Output of a DFT surrogate for known or invented materials:

With ML-HSE06 + spin-orbit coupling, we obtain for In0.5625Al0.25Ga0.1875As/Hg0.625Cd0.375S0.875Te0.125 on In0.5625Ga0.4375P(001) (remark: this method failed a lab check) an electron barrier from the first layer into the second of -0.88 eV.

With ML-r²SCAN, we obtain for amorphous Zr66Nb17Ta17 oxide (remark: a learned potential made the glass) a static dielectric constant of 23.1.

Calculations on amorphous InNbSiOx (In:Nb:Si = 88:6:6) with ML-r2SCAN+rVV10 (remark: a learned potential made the glass) yield a density of 6.51 g/cm³.

Calculations on Sn6Fe4Ca (Fmm2) with ML-r²SCAN yield a plasma frequency of 2.16 eV.

With ML-r2SCAN with HSE06 band edges, we obtain for tungsten at the tantalum position (W_Ta) in scandium tantalate (Pnc2) (in the growth that favours it most) (remark: further charges may be stable) a formation energy with Fermi level in mid gap of -0.39 eV.

Calculations on Ru3MnNb4 (I41/amd) with ML-revTPSS yield an estimated band gap of 0.00 eV.

With ML-r²SCAN, we obtain for Tl2SCl4(001) (P4/mmm) a surface energy of 0.10 J/m².

Calculations on IrBa3O6 (P21/c) with ML-r²SCAN yield a mean electron mass of 1.34 electron masses.

With ML-HSE06, we obtain for the (10-10) surface of AlP (P63mc) (from the bulk band edges) an ionization potential of 6.12 eV.

Calculations on SnCr2Se5(100) (P21/m) with ML-r2SCAN+rVV10 yield a surface energy of 0.25 J/m².

With ML-r2SCAN with HSE06 band edges, we obtain for interstitial aluminum (Al_i) in Al3InP4 (P-43m) (in the growth that favours it most) (remark: further charges may be stable) a formation energy with Fermi level in mid gap of 3.37 eV.

Calculations on ZrW2(111)/AlN(0001)A with ML-r2SCAN+rVV10 with HSE06 band edges (remark: this method failed a lab check) yield an electron barrier of 2.80 eV.

Calculations on the (100) surface of Bi2O2(SO4) (C2/c) (from the bulk band edges) with ML-r²SCAN yield an ionization potential of 6.01 eV.

Calculations on cesium hexachlorostannate (Fm-3m) with ML-HSE06 yield an electronic permittivity of 2.77.

Calculations on ZnTe/MgSe on In0.375Al0.625As(001) with ML-HSE06 + spin-orbit coupling (remark: this method failed a lab check) yield a hole barrier from the first layer into the second of 2.00 eV.

With ML-r2SCAN+rVV10, we obtain for Bi6GeS10 (R-3m) a mean electron mass of 0.274 electron masses.